Properties predicted by machine learning for known or invented materials

Formula & Symmetry & Case & Method & Remark & Result \\
\hline
C18H18Bi2Br6Se4 & P-1 & - & ML-r²SCAN+rVV10 & - & effective mass of holes 2.6 m_e \\
monolayer PtS2 on Al(110) & - & - & ML-r²SCAN+rVV10 with HSE06 band edges & this method failed a lab check & n-type SBH 1.0 eV \\
copper tin sulfide Cu4SnS2 & No. 139 & - & ML-r2SCAN & - & modulus of rigidity (G) 22 GPa \\
BaZr0.75Ti0.25O3/AgNbO3 on SrTiO3(001) & - & - & an ML model of a dielectric-dependent hybrid+SOC & this method failed a lab check & ΔE_c (AgNbO3 relative to BaZr0.75Ti0.25O3) -1.2 eV \\
intermetallic Pt3Cu4(01-15) & No. 166 & - & ML-r2SCAN & - & E_surf 1.7 J/m² \\
copper nickel oxide Cu2NiO3 & No. 12 & (0 0 1) facet, from the bulk band edges & ML-r²SCAN+U & - & E_vac − E_VBM 4.2 eV \\
La2Ni16In & R3m & - & ML-r2SCAN & - & bulk modulus K 154 GPa \\
amorphous Se50Sb44Cu6 & - & - & ML-r2SCAN & a learned potential made the glass & low-frequency dielectric constant 28 \\
potassium niobium oxide KNbO3 & No. 167 & barium on the niobium site (Ba_Nb) & ML-HSE06 & further charges may be stable & (0/1-) thermodynamic transition level above the valence band edge 1.1 eV \\
KCaFePF & No. 129 & - & ML-r2SCAN & - & modulus of rigidity (G) 30 GPa \\
F-43m CdSe(110) on I-4 Cu2ZnSnS4(100) & - & - & ML-r²SCAN+rVV10 & this method failed a lab check & work of separation 0.8 J/m² \\
Mn & P4132 & dilute Al solute & ML-r2SCAN & - & solution energy relative to the elemental solute -0.7 eV \\